Estimates, from a fitted model

# ML-estimated direct gap E_g^d [eV]; ML-estimated band gap energy [electronvolts]; ML-estimated volume per atom [Å³/atom]; ML-estimated thermal conductivity [W/(cm K)]
LiRbB2Se4, 2.8 2.8 25 0.0160
P10GaB4In5, 1.9 1.6 18.8 0.069
Hg3AgF7, 3.6 3.3 14.7 0.0087
Cu2Ru2O7 [Fd-3m], 0.12 0.06 10.4 0.059